Output of a DFT surrogate for known or invented materials (not calculations):

ZrSi on GaN(10-10) / ML-r²SCAN with HSE06 band edges (remark: this method failed a lab check) / Schottky barrier height for electrons: 0.80 eV
interface between Ir2Si and SiGe(001) / ML-r²SCAN with HSE06 band edges (remark: this method failed a lab check) / Schottky barrier height for electrons: 0.81 eV
interface between YGa6 and SiGe(110) / ML-r²SCAN with HSE06 band edges (remark: this method failed a lab check) / Schottky barrier height for electrons: 0.66 eV
interface between PtSn4 and ZnO(0001) / ML-r²SCAN with HSE06 band edges (remark: this method failed a lab check) / Schottky barrier height for electrons: -0.13 eV
interface between NbAl3 and Ga2AsP(001) / ML-r²SCAN with HSE06 band edges (remark: this method failed a lab check) / Schottky barrier height for electrons: 0.86 eV
interface between HfAl3 and 4H-SiC(000-1) / ML-r²SCAN with HSE06 band edges (remark: this method failed a lab check) / Schottky barrier height for electrons: 2.29 eV
YSn3 on N-terminated diamond(111) / ML-r²SCAN with HSE06 band edges (remark: this method failed a lab check) / Schottky barrier height for electrons: 0.93 eV
HfMo2 on β-Ga2O3(-201) / ML-r²SCAN with HSE06 band edges (remark: this method failed a lab check) / Schottky barrier height for electrons: -0.10 eV
interface between CuS and InGaP2(001) / ML-r²SCAN with HSE06 band edges (remark: this method failed a lab check) / Schottky barrier height for electrons: 0.93 eV
interface between La3In and 4H-SiC(0001) / ML-r²SCAN with HSE06 band edges (remark: this method failed a lab check) / Schottky barrier height for electrons: 1.09 eV
interface between ScRu and AlGaN2(10-10) / ML-r²SCAN with HSE06 band edges (remark: this method failed a lab check) / Schottky barrier height for electrons: 1.70 eV
interface between YPt2 and AlGaSb2(001) / ML-r²SCAN with HSE06 band edges (remark: this method failed a lab check) / Schottky barrier height for electrons: 0.33 eV